Estimates, from a fitted model

For each compound: ML-estimated static dielectric constant; ML-estimated band-gap energy [electronvolts]; ML-estimated shear modulus [GPa]; ML-estimated elastic modulus [GPa]; ML-estimated bulk modulus [GPa]
Cd<sub>6</sub>Si<sub>6</sub>H<sub>12</sub>O<sub>24</sub>, 7.2 5.04 29 76 65
Yb<sub>3</sub>Eu<sub>2</sub>H<sub>2</sub>Cl<sub>11</sub>, 7.7 2.93 16 41.3 33
CoV<sub>2</sub>S<sub>0.04</sub>O<sub>3.96</sub>, 14.0 1.29 59 161 180
GaEuTe₃, 14.3 0.77 15 37.5 31
Na0.34Ag1.66MoO4, 9.6 3.05 15 41.3 66
NaNdTa<sub>2</sub>O<sub>7</sub>, 40.1 3.96 68 168 110
MnNiBi<sub>2</sub>O<sub>6</sub>, 30.3 1.39 58 143 120
BeGaSiO<sub>4</sub>(OH), 7.0 6.77 78 200 130
SrHf<sub>0.19</sub>Ti<sub>0.81</sub>O<sub>3</sub>, 212 3.27 100 258 160
Bi<sub>0.21</sub>Y<sub>0.79</sub>VO<sub>4</sub>, 16.5 3.04 45 119 130
La<sub>2</sub>MnCo<sub>0.7</sub>Cu<sub>0.3</sub>O<sub>6</sub>, 21.1 1.08 61 155 150
PbGe<sub>0.8</sub>Sn<sub>0.2</sub>TeO<sub>6</sub>, 22.1 3.56 46 119 100
KCeMo<sub>2</sub>O<sub>8</sub>, 9.9 2.69 27 71 62
Cr<sub>3</sub>Ti<sub>2</sub>Ta<sub>4</sub>H<sub>6</sub>O<sub>26</sub>, 13.7 2.58 30 79 56
Gd2I3N, 11.0 3.06 15 37.3 27
ZnGaGeO<sub>4</sub>(OH), 8.0 4.62 43 116 100